ML estimates for materials that may not exist (not calculations):

Ca3BiN(110) [Pm-3m]/gallium oxide (100) [C2/m] heterojunction
functional: ML-r2SCAN+rVV10 with HSE06 band edges
conduction offset (film less substrate): 1.10 eV

strontium metaantimonate (10-12) [P-31m]/copper tantalum selenide (110) [P-43m] heterojunction, coincidence cell 2
functional: ML-r2SCAN+rVV10 with HSE06 band edges
conduction offset (film less substrate): -0.73 eV

P63/m AcBr3(10-10) on P-4m2 Ga2AsP(100) [zincblende (110)]
functional: ML-r2SCAN+rVV10 with HSE06 band edges
conduction offset (film less substrate): 0.65 eV

potassium oxide (110) [Fm-3m]/antimony selenide (101) [Pnma] heterojunction
functional: ML-r2SCAN+rVV10 with HSE06 band edges
conduction offset (film less substrate): 2.02 eV

gadolinium aluminate (100) [Pnma]/osmium diphosphide (010) [Pnnm] heterojunction
functional: ML-r2SCAN+rVV10 with HSE06 band edges
remark: 4f levels left out
conduction offset (film less substrate): 2.81 eV

InGaO3(0001) [P6_3/mmc]/magnesium heptaboride (001) [Imma] heterojunction
functional: ML-r2SCAN+rVV10 with HSE06 band edges
conduction offset (film less substrate): -1.48 eV

lithium fluoride (100) [Fm-3m]/molybdenum ditelluride (0001) [P6_3/mmc] heterojunction
functional: ML-r2SCAN+rVV10 with HSE06 band edges
conduction offset (film less substrate): 5.76 eV

P-3m1 SrZn2P2(0001) on F-43m InP(110), fit 2
functional: ML-r2SCAN+rVV10 with HSE06 band edges
conduction offset (film less substrate): 0.49 eV

Fd-3m ZnCr2O4(100) on C2/m Al2O3(100)
functional: ML-r2SCAN+rVV10 with HSE06 band edges
conduction offset (film less substrate): -2.61 eV

cuprous oxide (110) [Pn-3m]/lanthanum aluminate (110) [Pm-3m] heterojunction
functional: ML-r2SCAN+rVV10 with HSE06 band edges
conduction offset (film less substrate): -0.31 eV

boron phosphide (110) [F-43m]/yttrium fluorosulfide (0001) [P6_3/mmc] heterojunction
functional: ML-r2SCAN+rVV10 with HSE06 band edges
conduction offset (film less substrate): -0.06 eV

Ca3AsN(110) [Pnma]/CZTS(001) [I-4] heterojunction, coincidence cell 2
functional: ML-r2SCAN+rVV10 with HSE06 band edges
conduction offset (film less substrate): 0.95 eV

lead sulfide (100) [Fm-3m]/thallium(I) oxide (0001) [R-3m] heterojunction
functional: ML-r2SCAN+rVV10 with HSE06 band edges
conduction offset (film less substrate): 0.25 eV

P63mc BeO(0001)A on Pnnm CaBr2(110)
functional: ML-r2SCAN+rVV10 with HSE06 band edges
conduction offset (film less substrate): 2.61 eV

Ca3VN3(010) [Cmcm]/Ca2PI(0001) [R-3m] heterojunction
functional: ML-r2SCAN+rVV10 with HSE06 band edges
conduction offset (film less substrate): 0.88 eV

Ba2Bi2O5(100) [P2_1/c]/gallium phosphide (100) [F-43m] heterojunction
functional: ML-r2SCAN+rVV10 with HSE06 band edges
conduction offset (film less substrate): -0.89 eV